Learned estimates of DFT results (not calculations):

Calculations on CaPoO3 (R-3) with ML-r2SCAN meta-GGA yield a Poisson's ratio of 0.309.
With ML-r2SCAN meta-GGA, we obtain for MoCoB (Pnma) a Poisson's ratio of 0.246.
With ML-r2SCAN meta-GGA, we obtain for MgAg2SiSe3S (Cm, monoclinic) a Poisson's ratio of 0.376.
Calculations on C6H8Ni2I2N2 (P-1, triclinic) with ML-r2SCAN+rVV10 yield a Poisson's ratio of 0.278.
With ML-r2SCAN meta-GGA, we obtain for RuCoY (P-62m, hexagonal) a Poisson's ratio of 0.347.
Calculations on Re2InO6 (P21/c, monoclinic) with ML-r2SCAN meta-GGA yield a Poisson's ratio of 0.279.
With ML-r2SCAN+U, we obtain for CoLi4O3 (Cc, monoclinic) a Poisson's ratio of 0.264.
Calculations on IrCrSi (Pnma, orthorhombic) with ML-r2SCAN meta-GGA yield a Poisson's ratio of 0.261.
With ML-r2SCAN meta-GGA, we obtain for CoCuC4 (P2/m, monoclinic) a Poisson's ratio of 0.284.
Calculations on RaAsAu (C2, monoclinic) with ML-r2SCAN meta-GGA yield a Poisson's ratio of 0.297.
Calculations on AgRh4Y3 (P4/mmm, tetragonal) with ML-r2SCAN meta-GGA yield a Poisson's ratio of 0.337.
With ML-r2SCAN meta-GGA, we obtain for Y4CaRaO8 (R3m, rhombohedral) a Poisson's ratio of 0.321.
Calculations on CsAsF6 (R-3) with ML-r2SCAN meta-GGA yield a Poisson's ratio of 0.304.
Calculations on Nd2Ba4FrN8 (I4mm, tetragonal) with ML-r2SCAN meta-GGA yield a Poisson's ratio of 0.276.
Calculations on MnFeO2 (P-3m1, trigonal) with ML-r2SCAN+rVV10 yield a Poisson's ratio of 0.337.
With ML-r2SCAN meta-GGA, we obtain for V2TiN3 (R-3m, rhombohedral) a Poisson's ratio of 0.217.
With ML-r2SCAN meta-GGA, we obtain for Zr4InMg (P4/mcc) a Poisson's ratio of 0.320.
Calculations on ScCsS2 (I-42d, tetragonal) with ML-r2SCAN+rVV10 yield a Poisson's ratio of 0.338.
Calculations on Al2Ga2CaBa (P-3m1, trigonal) with ML-r2SCAN meta-GGA yield a Poisson's ratio of 0.199.
With ML-r2SCAN meta-GGA, we obtain for YSr2F7 (P3m1, trigonal) a Poisson's ratio of 0.324.
Calculations on Ru9Ir13Zn6 (P4/mmm, tetragonal) with ML-r2SCAN meta-GGA yield a Poisson's ratio of 0.274.
With ML-r2SCAN meta-GGA, we obtain for LaAu2Sn (P63/mmc) a Poisson's ratio of 0.372.
Calculations on disulfur dibromide (Aea2, orthorhombic) with ML-r2SCAN+rVV10 yield a Poisson's ratio of 0.258.
With ML-r2SCAN meta-GGA, we obtain for V5Sc2Y3O20 (I41/amd, tetragonal) a Poisson's ratio of 0.325.